Surrogate-model predictions

SrBiO3(010) deposited on Mg3NF3(100) / ML-predicted r2SCAN+rVV10 / separation work: 1 J/m²